Estimates, from a fitted model

Columns: ML-estimated band-gap energy [eV]; ML-estimated Debye temperature [K]
AsRhS4 | 1.4 279
Cs2Zn0.3Hg2.7S4 (Ibam) | 2.7 137
Ge0.97Sn0.03O2 | 4.6 524
NaRbCs2O6 | 2.5 195
Cs2NbCu0.94Ag0.06Se4 | 2.2 143
HfRbSbSe5 | 1.3 158
LaAg5S4 (Cmc2_1) | 1.4 198
Bi13Cs9S24 | 1.3 164
Bi1.94Cr0.06Te3 | 0.16 157
In0.85Ga0.15As0.7Sb0.3 | 0.30 237
CeFO | 3.1 381
CdTe0.95S0.05 | 1.5 159
In2FeS3.8Se0.2 | 1.4 257
Ag4As8BaCd3K12 | 1.0 184
Ba4Ge3O6.3S2.7Cl2 | 4.0 261
HfTe0.03Se1.97 | 1.1 194
SnGa4Te7 | 1.2 184
CdK2GeSe4 | 2.5 182
Al0.92Y0.08N | 5.2 824
BBr | 4.5 173
Ni0.536La0.134S2 | 1.2 320
Fe2BAs3O12 | 3.1 434
Pb0.9Sr0.1O | 2.4 173
InSi3AgS8 | 2.7 256